Estimated by a model fitted to DFT

cubic TbZn(110)/tetragonal ZrS(001) stack
functional: ML-estimated r²SCAN+rVV10
work of interfacial separation: 1.66 J m-2

tetragonal BaNb<sub>7</sub>O<sub>9</sub>(001)/SiO<sub>2</sub>(100) (P4<sub>1</sub>2<sub>1</sub>2) stack
functional: ML-estimated r²SCAN+rVV10
remark: this method failed a lab check: work of separation
work of interfacial separation: 2.34 J m-2

cubic HfC(100)/orthorhombic BaI<sub>2</sub>(100) stack
functional: ML-estimated r²SCAN+rVV10
remark: this method failed a lab check: work of separation
work of interfacial separation: 0.31 J m-2

cubic La(111)/rhombohedral YOF(01-12) stack
functional: ML-estimated r²SCAN+rVV10
remark: this method failed a lab check: work of separation
work of interfacial separation: 1.44 J m-2

Pm-3m TiIr3(100) on P4/mmm Ba2Nb5O9(001)
functional: ML-estimated r²SCAN+rVV10
work of interfacial separation: 2 J m-2

hexagonal TaB<sub>2</sub>(10-11)/cubic Ti<sub>3</sub>AlC(110) stack
functional: ML-estimated r²SCAN+rVV10
work of interfacial separation: 4.46 J m-2

cubic NbFeSb(110)/InSe(0001) (P6<sub>3</sub>/mmc) stack
functional: ML-estimated r²SCAN+rVV10
work of interfacial separation: 0.84 J m-2

cubic HfRu(110)/trigonal PtSe<sub>2</sub>(0001) stack
functional: ML-estimated r²SCAN+rVV10
work of interfacial separation: 2.12 J m-2